A fitted model's guesses for materials that may not exist.

ML-r2SCAN run on amorphous As79La21 oxynitride with 37% N (remark: a learned potential made the glass) finished: form. energy = -1.62 eV per atom
ML-r2SCAN run on glassy silicon scandium yttrium oxynitride (Si0.9Sc0.05Y0.05O1.467N0.322) (remark: a learned potential made the glass) finished: form. energy = -2.58 eV per atom